ML estimates for possibly hypothetical materials:

With ML-r2SCAN, we obtain for rhombohedral RhPdZnIn (space group R3, No. 146) a plasma energy ħω_p of 4.99 eV.

With ML-r2SCAN+rVV10, we obtain for triclinic Cs5V2Se6 (space group P1, No. 1) (remark: without LO-TO splitting) a highest-frequency Γ mode without LO–TO splitting of 370 1/cm.